Estimated by a model fitted to DFT

TiB$_{2}$(10$\bar{1}$2) (P6/mmm)/Sr$_{4}$P$_{2}$O(001) (I4/mmm) by estimated r2SCAN+rVV10 (remark: this method failed a lab check: work of separation) → work of separation 1.6 J/m²
YB$_{12}$(111) (Fm$\bar{3}$m)/K(110) (Im$\bar{3}$m) by estimated r2SCAN+rVV10 → work of separation 1.4 J/m²
SrZn$_{2}$P$_{2}$(0001) (P$\bar{3}$m1)/Th$_{2}$N$_{2}$Te(101) (I4/mmm) by estimated r2SCAN+rVV10 → work of separation 1.1 J/m²
Zr(10$\bar{1}$0) (P6$_{3}$/mmc)/Nb$_{2}$AlC(0001) (P6$_{3}$/mmc) by estimated r2SCAN+rVV10 → work of separation 4.2 J/m²
RuAl(100) (Pm$\bar{3}$m)/Cr(111) (Im$\bar{3}$m) by estimated r2SCAN+rVV10 → work of separation 6.2 J/m²
TaN(11$\bar{2}$0) (P$\bar{6}$m2)/TlInS$_{2}$(0001) (P6$_{3}$/mmc) by estimated r2SCAN+rVV10 (remark: this method failed a lab check: work of separation) → work of separation 1 J/m²
Im-3m W(100) on R-3m BaGeF6(01-12) by estimated r2SCAN+rVV10 (remark: this method failed a lab check: work of separation) → work of separation 1.3 J/m²
CoPt(100) (P4/mmm)/HoS(100) (Fm$\bar{3}$m) by estimated r2SCAN+rVV10 → work of separation 2.7 J/m²
Sc$_{2}$Te$_{3}$(001) (Fddd)/LaLuO$_{3}$(001) (Pnma) by estimated r2SCAN+rVV10 → work of separation 1.5 J/m²
HoTl(110) (Pm$\bar{3}$m)/Na$_{2}$HgO$_{2}$(110) (I4/mmm) by estimated r2SCAN+rVV10 (remark: this method failed a lab check: work of separation) → work of separation 1.9 J/m²
Pd$_{3}$S(001) (Cmcm)/Ti$_{2}$GaN(0001) (P6$_{3}$/mmc) by estimated r2SCAN+rVV10 → work of separation 4.5 J/m²
Ti$_{3}$Al(0001) (P6$_{3}$/mmc)/LaCd(111) (Pm$\bar{3}$m) by estimated r2SCAN+rVV10 → work of separation 2.6 J/m²